D03 LaMg₃ (111)/B1 sodium iodide (110) Schottky contact / ML-r²SCAN+rVV10 with HSE06 band edges (remark: this method failed a lab check) / n-type barrier height 0.92 eV
1L-TiS₃/palladium (111) interface / ML-r²SCAN+rVV10 / unrelaxed interfacial cleavage energy 1.71 J/m²
orthorhombic GeAsSe (001) on cubic barium sulfide (100) / ML-r²SCAN+rVV10 (remark: this method failed a lab check) / interfacial work of separation 0.30 J/m²
Ca₃Sr₂Cu₂P₄ (space group P3̄m1, no. 164) / ML-r²SCAN / effective mass of holes 0.309 m_0
cobalt pyroarsenate (space group C2/m, no. 12) / ML-HSE06, on the structure from r²SCAN+U / ε∞ 3.40
La9Mn2Al10Co5O39 (space group P-3m1) / ML-r²SCAN+U / effective mass of holes 7.2 m_0
LiLa₂ReO₆ (space group P2₁/c, no. 14) / ML-HSE06 / ε∞ 4.77
Pt₈ZnGe₂ (space group C2/m, no. 12) / ML-r²SCAN / ΔHf -0.30 eV/atom
Sc₃Al₁₆Mo₂₁N₈(211) surface (space group P4₁32, no. 213) / ML-r²SCAN / γ_surf 2.28 J/m²
Cs₂Ga₂O(OH)₆ (space group Aea2, no. 41) / ML-r²SCAN / electron effective mass 0.43 m_0
zinc peroxide (space group P3̄m1, no. 164), substitutional aluminum on the zinc site / an ML model of the study of a defect (r²SCAN+rVV10, against HSE06's band edges, with one trapped carrier's self-interaction removed) (remark: further charges may be stable) / defect formation energy at mid-gap under the most favorable growth conditions 0.63 eV
non-crystalline Si₀.₅₁Al₀.₂₆Y₀.₂₃O₁.₇₆ / ML-r²SCAN (remark: a learned potential made the glass) / static relative permittivity 7.8